Machine-learning estimates for materials that may not exist.

[an ML model of a dielectric-dependent hybrid with spin–orbit coupling] junction between lead titanate and KTa0.5Nb0.5O3, coherently strained to (001)-oriented Ba0.5Sr0.5ZrO3 (remark: this method failed a lab check): electron barrier from the first layer into the second = -0.06 eV
[an ML model of a dielectric-dependent hybrid with spin–orbit coupling] Ba0.5Pb0.5SnO3/AgTaO3 on Ba0.5Ca0.5Sn0.75Ti0.25O3(001) (remark: this method failed a lab check): electron barrier from the first layer into the second = 0.56 eV
[an ML model of a dielectric-dependent hybrid with spin–orbit coupling] junction between barium stannate and Ba0.5Sr0.5Zr0.75Sn0.25O3, coherently strained to (001)-oriented LaGa0.25Sc0.75O3 (remark: this method failed a lab check): electron barrier from the first layer into the second = 2.69 eV
[an ML model of a dielectric-dependent hybrid with spin–orbit coupling] Ba0.5Pb0.5Hf0.25Sn0.75O3/BaTiO3 on Sr0.5Pb0.5Zr0.25Sn0.75O3(001) (remark: this method failed a lab check): electron barrier from the first layer into the second = -1.03 eV
[an ML model of a dielectric-dependent hybrid with spin–orbit coupling] junction between sodium niobate and strontium germanate, coherently strained to (001)-oriented LSAT (remark: this method failed a lab check): electron barrier from the first layer into the second = -0.94 eV
[an ML model of a dielectric-dependent hybrid with spin–orbit coupling] junction between La0.5Bi0.5Al0.5Sc0.5O3 and potassium tantalate, coherently strained to (001)-oriented PrScO3 (remark: this method failed a lab check): electron barrier from the first layer into the second = -0.83 eV
[an ML model of a dielectric-dependent hybrid with spin–orbit coupling] junction between β-Al1.25In0.25Ga0.5O3 and β-Al0.5Ga1.5O3, coherently strained to (−201)-oriented β-Al1.25Ga0.75O3 (remark: this method failed a lab check): electron barrier from the first layer into the second = -0.37 eV
[an ML model of a dielectric-dependent hybrid with spin–orbit coupling] Ba0.5Ca0.5Zr0.25Sn0.75O3/LaInO3 on LaSc0.75In0.25O3(001) (remark: this method failed a lab check): electron barrier from the first layer into the second = 0.61 eV
[an ML model of a dielectric-dependent hybrid with spin–orbit coupling] β-Al0.25In0.5Ga1.25O3/β-Al1.5Ga0.5O3 on β-AlGaO3(001) (remark: this method failed a lab check): electron barrier from the first layer into the second = 1.67 eV
[an ML model of a dielectric-dependent hybrid with spin–orbit coupling] junction between lanthanum scandate and potassium tantalate, coherently strained to (001)-oriented SrZr0.75Hf0.25O3 (remark: this method failed a lab check): electron barrier from the first layer into the second = -2.42 eV
[an ML model of a dielectric-dependent hybrid with spin–orbit coupling] β-Ga2O3/β-Al1.25In0.5Ga0.25O3 on β-In0.25Ga1.75O3(−201) (remark: this method failed a lab check): electron barrier from the first layer into the second = 0.73 eV
[an ML model of a dielectric-dependent hybrid with spin–orbit coupling] junction between β-AlGaO3 and β-Al0.25In0.25Ga1.5O3, coherently strained to (001)-oriented β-Ga2O3 (remark: this method failed a lab check): electron barrier from the first layer into the second = -0.89 eV
[an ML model of a dielectric-dependent hybrid with spin–orbit coupling] β-Al0.75In0.25GaO3/β-Al0.5In0.25Ga1.25O3 on β-Ga2O3(010) (remark: this method failed a lab check): electron barrier from the first layer into the second = -0.29 eV
[an ML model of a dielectric-dependent hybrid with spin–orbit coupling] junction between Ba0.5Pb0.5ZrO3 and Sr0.5Ca0.5HfO3, coherently strained to (001)-oriented BiInO3 (remark: this method failed a lab check): electron barrier from the first layer into the second = 1.25 eV
[an ML model of a dielectric-dependent hybrid with spin–orbit coupling] junction between β-Al1.5In0.25Ga0.25O3 and β-AlIn0.25Ga0.75O3, coherently strained to (−201)-oriented β-Ga2O3 (remark: this method failed a lab check): electron barrier from the first layer into the second = -0.37 eV
[an ML model of a dielectric-dependent hybrid with spin–orbit coupling] junction between SrZr0.75Hf0.25O3 and BaHf0.75Sn0.25O3, coherently strained to (001)-oriented SrZrO3 (remark: this method failed a lab check): electron barrier from the first layer into the second = 0.24 eV